Estimates, from a fitted model

Columns: ML-estimated volume per atom [Å³]; ML-estimated coefficient of linear thermal expansion [10⁻⁶/K]; ML-estimated volume modulus [GPa]; ML-estimated characteristic Debye temperature [K]; ML-estimated coefficient of thermal conductivity [W/(cm K)]
MgH2C2BrN3 13.8, 22.7, 20, 282, 0.0298
VAg2SbO6 (space group C2/m) 13.2, 10.2, 75, 273, 0.0128
FeMn(BS3)2 17.1, 12.0, 51, 349, 0.0321
Al4P2S3 19.9, 8.5, 55, 395, 0.0426
NiCuO2 9.9, 10.4, 150, 439, 0.109
NaCsB4O7 12.8, 20.5, 33, 370, 0.0194
CrNaCs2C6N6 20, 21.5, 21, 215, 0.0133
Ni3Zr2 15.1, 11.0, 140, 293, 0.097
CaCoHO5V 11.2, 11.6, 90, 451, 0.0227
PdBr2O6 15.0, 29.1, 20, 205, 0.0314
V4MnRb2O12 16.2, 11.2, 48, 324, 0.0178
NaSbLi8Al4O4 13.4, 20.8, 54, 505, 0.0279
Ba2GeMoO6 13.2, 9.5, 150, 449, 0.0370
TiC10F7 (space group C2/m, #12) 13.4, 24.9, 13, 263, 0.0266
LiNbCl6 24, 35.1, 13, 208, 0.0105
Ba5In2O8 18.2, 12.7, 80, 288, 0.0168
H11LiMn4O16 9.1, 18.9, 37, 425, 0.0218
Sr2NiO3Br 16.2, 17.0, 75, 308, 0.0225
K2TiSe3 29, 26.8, 21, 184, 0.0098
TeAsH5 16.4, 23.3, 10, 182, 0.0281
Ca2C(NCl)2 18.9, 15.6, 49, 314, 0.0396
Ta6Sr3Si4S26 23, 11.0, 34, 253, 0.0132
HfHg3S2Cl6 26, 28.8, 21, 134, 0.00421
Mg2AsBr 24, 19.9, 41, 306, 0.0267
CrBa3N4 19.6, 13.6, 65, 256, 0.0244
Tm2Li2Na2O5 12.2, 16.0, 90, 458, 0.0227
MgSrSbF 24, 18.0, 48, 294, 0.0262
SnLuAl 22, 14.2, 74, 275, 0.241
ZnSr2SbP 29, 13.9, 45, 257, 0.0130
LiNi2SbSe4 19.9, 17.0, 50, 223, 0.0160
BiH10P4F4BrO 13.6, 27.1, 13, 204, 0.0096
Mo3In2O12 (space group P2_1/c, #14) 17.5, 11.7, 27, 275, 0.0357